crystal & space group & case & method & result \\
\hline
(130) CuCa$_{2}$P$_{2}$ surface & #47 & - & ML-RPBE & adsorption energy of OOH by RPBE 2.42 eV \\
(11$\bar{2}$0) Zr$_{3}$Mg$_{2}$C$_{2}$O$_{3}$ surface & #156 & - & ML-RPBE & adsorption energy of N by RPBE -1.01 eV \\
(100) CuGeSi$_{2}$P$_{4}$ surface & #82 & - & ML-DFT-r2SCAN & adsorption energy of H by r2SCAN -0.55 eV \\
(20$\bar{1}$) Zn$_{2}$BeSi$_{3}$As$_{6}$ surface & #5 & - & an ML model of the study of adsorption in HSE06 (starting from r2SCAN's structures) & adsorption energy of H by HSE06 -0.35 eV \\
(10$\bar{1}$1) Zr$_{6}$Ti$_{6}$Tb surface & #191 & - & ML-RPBE & adsorption energy of C by RPBE -0.02 eV \\
LiZnCr(PO4)2 & P3 & (0001) surface & ML-RPBE & adsorption energy of H by RPBE 0.01 eV \\
YSnO2N & P63cm & (21-30) surface & ML-DFT-r2SCAN & adsorption energy of O by r2SCAN 1.80 eV \\
(110) GaHg$_{2}$NaPo$_{4}$ surface & #121 & - & ML-RPBE & adsorption energy of H by RPBE 0.58 eV \\
Nb3Mo2C & Cmcm & (010) surface & an ML model of the study of adsorption in HSE06+D4 (starting from r2SCAN's structures) & adsorption energy of N by HSE06+D4 -2.62 eV \\
Pa2TiP3 & P-3m1 & (10-12) surface & ML-RPBE & adsorption energy of NH by RPBE -0.67 eV \\
FeCGe4 & I41/amd & (116) surface & ML-RPBE & adsorption energy of HCOO by RPBE -0.96 eV \\
CsLiB2C14 & R3c & (01-12) surface & ML-RPBE & adsorption energy of H by RPBE -0.65 eV \\
(110) OAlOs$_{2}$ surface & #225 & - & ML-RPBE & adsorption energy of CO by RPBE -2.05 eV \\
(20$\bar{2}$3) Ti$_{4}$SiPN$_{2}$ surface & #187 & - & ML-DFT-r2SCAN & adsorption energy of F by r2SCAN -2.32 eV \\
(100) La$_{6}$N$_{2}$H$_{4}$As$_{5}$ surface & #14 & - & ML-DFT-r2SCAN & adsorption energy of H by r2SCAN -0.11 eV \\
SrRhZn & P-62m & (11-21) surface & ML-RPBE & adsorption energy of N by RPBE 0.12 eV \\
(110) Bi$_{4}$Cd$_{12}$S$_{13}$ surface & #217 & - & ML-RPBE & adsorption energy of N by RPBE 1.57 eV \\
Y2Co2C3 & P-4m2 & (110) surface & ML-RPBE & adsorption energy of O by RPBE -1.76 eV \\
(121) ditungsten boride surface & #60 & - & an ML model of the study of adsorption in HSE06 (starting from r2SCAN's structures) & adsorption energy of H by HSE06 -1.06 eV \\
(0001) potassium aluminum tungstate surface & #164 & - & ML-DFT-r2SCAN & adsorption energy of F by r2SCAN 2.34 eV \\
NaNi33Co2Zn22GaGe5 & Amm2 & (010) surface & ML-RPBE & adsorption energy of O by RPBE 0.20 eV \\
(103) Mg$_{2}$SrS$_{6}$ surface & #99 & - & an ML model of the study of adsorption in HSE06+D4 (starting from r2SCAN's structures) & adsorption energy of CO by HSE06+D4 -0.68 eV \\
(201) Zn$_{4}$Ni$_{3}$ surface & #12 & - & ML-RPBE & adsorption energy of H by RPBE -0.36 eV \\
(001) ZnAgCa surface & #12 & - & ML-DFT-r2SCAN & adsorption energy of H by r2SCAN -0.27 eV \\